Estimates, from a fitted model

Columns: ML-estimated band gap energy [electron volts]; ML-estimated thermal conductivity λ [W/(m K)]
Mo4Ag8N2O13 = 2.55, 0.67
Gd0.75Dy2.25Al0.5SiS7 = 2.66, 0.92
CoSn2C6O6 = 3.37, 2.78
SrDy2S4 = 2.92, 1.87
Ba2NdAg5S6 (space group C2/m) = 1.92, 0.476
Mg0.04Cd0.96S = 2.54, 7.8
Ba0.95Cd0.05PSe3 = 2.82, 0.76
EuZn2CdGeP4 = 1.22, 2.14
Ba3GeSb2S8 = 1.96, 0.70
Fe4I2O5 = 1.74, 5.3
LiZr3(BiO3)4 = 3.45, 1.39
AgGd0.59In0.41Te2 = 0.90, 0.54
Na1.47Ca1.53CdSb2 = 0.93, 1.19
CuGa0.14In0.86Te2 = 1.03, 3.25
Cs2Ba2.92Ca0.08P4O14 = 6.41, 1.16
YBiFe2O6 (space group #62) = 1.80, 2.90
Sb4Pb4.2Mg2.8Se13 = 0.67, 0.66
Tm1.96Dy0.04S3 = 2.69, 2.17
Tl4Hg3Sb2P0.05As7.95S20 (space group #41) = 1.92, 0.483
RbAg5Te3 (space group P42/mnm) = 0.62, 0.190
Si0.99Ge0.01O2 = 8.63, 5.7
Cu0.55Ga0.5Ge0.5S2 = 2.46, 2.57
Sr5Sc4Te11 = 1.21, 1.05
Ba3SrSn2O6 = 2.68, 1.27